Estimates from a network trained on simulations for known or invented materials (not simulated directly).

## melt-quenched amorphous 68B$_{2}$O$_{3}$-25Ta$_{2}$O$_{5}$-7Lu$_{2}$O$_{3}$ (mol%)
ML-r²SCAN with HSE06's shift results
remark: a learned potential made the glass; this method failed a lab check
n(633 nm): 1.727